Machine-learning estimates, not calculations

With ML-predicted r2SCAN+rVV10, we obtain for the V(110)/Yb(110) interface a W_sep of 2 J/m2.
With ML-predicted r2SCAN+rVV10, we obtain for Al3Sc(111) on TiSi2(010) (C54 structure) (remark: this method has passed no lab check, and failed one on pairs that react) a W_sep of 2.7 J/m2.
Calculations on the LuPd(110)/CdAs2O6(10-10) interface with ML-predicted r2SCAN+rVV10 (remark: this method failed a lab check: work of separation) yield a W_sep of 4.4 J/m2.
With ML-predicted r2SCAN+rVV10, we obtain for the W(110)/PdSi(011) interface (remark: this method has passed no lab check, and failed one on pairs that react) a W_sep of 3.8 J/m2.